{"compound": "Eu3Y4Ta2Co2", "space_group": "P4mm", "method": "ML-r2SCAN", "predicted energy gap [eV]": 0.00}